formula  space group  case  method  work function [eV]
Ce2TiH2  I4/mmm  (102) surface  ML-r2SCAN  2.94